Task: estimate the ML-r2SCAN+rVV10 result for magnesium (0001) bonded to silica (111) (α-cristobalite type) (remark: this method failed a lab check).
Answer: W_sep 0.67 J/m2

Q: What does ML-DFT (r2SCAN) give for the (151) surface of Nb3Rh7 (Cmmm)?
A: The WF is 4.61 eV.

Q: What does ML-r2SCAN+rVV10 with HSE06 band edges give for the point defect V_Rh in cubic MnRh2Te4 (Fd-3m) (in the growth that favours it most) (remark: further charges may be stable)?
A: The defect formation energy E^f for a mid-gap Fermi level is 1.50 eV.

Task: estimate the ML-hybrid DFT (HSE06) result for monoclinic TaV4S8 (Cm).
Answer: predicted band gap Eg 0.68 eV